# Approximate values from a learned model for materials that may not exist (not calculations)

Pd1 Pt9 Ru2 in P4/mmm
functional: ML-r2SCAN meta-GGA
absorptive part of the interband relative permittivity at 0.5 eV: 209

BaAu in P63/mmc
functional: ML-r2SCAN meta-GGA
absorptive part of the interband relative permittivity at 0.5 eV: 30